Output of a DFT surrogate for possibly hypothetical materials.

Calculations on SrYLa2 in P-6m2 with ML-r²SCAN yield a visible light transmission (VLT) through a 10 nm film of 26 %.
Calculations on La2Mg3Mn2 in C2/m with ML-r²SCAN yield a visible light transmission (VLT) through a 10 nm film of 26 %.
With ML-r²SCAN, we obtain for Y3Ni3Ga in Cmcm a visible light transmission (VLT) through a 10 nm film of 26 %.
Calculations on Au4B in I41/amd with ML-r²SCAN yield a visible light transmission (VLT) through a 10 nm film of 28 %.
Calculations on Hf4In5Al2 in Pmm2 with ML-r²SCAN yield a visible light transmission (VLT) through a 10 nm film of 19 %.
Calculations on TaCo2Ga in P42/mmc with ML-r²SCAN yield a visible light transmission (VLT) through a 10 nm film of 17 %.
With ML-r²SCAN, we obtain for CaPtAu2Ge in I4mm a visible light transmission (VLT) through a 10 nm film of 32 %.
Calculations on Hf2Sc8SiNi8Ir3 in P-62m with ML-r²SCAN yield a visible light transmission (VLT) through a 10 nm film of 24 %.
Calculations on CuMg6Zn8 in R-3 with ML-r²SCAN yield a visible light transmission (VLT) through a 10 nm film of 16 %.
Calculations on YV2B in P6222 with ML-r²SCAN yield a visible light transmission (VLT) through a 10 nm film of 23 %.
Calculations on SrBi18Pt6Au3 in P-3m1 with ML-r2SCAN+rVV10 yield a visible light transmission (VLT) through a 10 nm film of 17 %.
With ML-r²SCAN, we obtain for Ba2Hf3Sc21Ga4Si3Ag in P4mm a visible light transmission (VLT) through a 10 nm film of 30 %.